## Ag7Te6F31 (P1)
ML-GW (G0W0@HSE06) results
predicted VBM–CBM gap: 6.62 eV